# Properties predicted by machine learning for known or invented materials

Formula; Functional; Remark; Energy of formation [eV/atom]
FeCoBP glass (atomic ratio Fe:Co:B:P = 75:18:3:4); ML-r²SCAN; a learned potential made the glass; 0.05
TaBTe glass (atomic ratio Ta:B:Te = 30:31:39); ML-r²SCAN; a learned potential made the glass; -0.24
Nb₂₃Hf₁₁.₉O₃₂.₅N₃₂.₅ glass; ML-r²SCAN+rVV10; a learned potential made the glass; -2.22
GeAsSeS glass (atomic ratio Ge:As:Se:S = 9:33:32:26); ML-r²SCAN+rVV10; a learned potential made the glass; -0.09